Surrogate-model predictions

Fe(110)/LiTaO3(11−20) (lithium niobate type) interface | ML-predicted r2SCAN+rVV10 (remark: this method failed a lab check: a work of adhesion's change between two substrates) | work of interfacial separation per unit area: 1.8 J m⁻²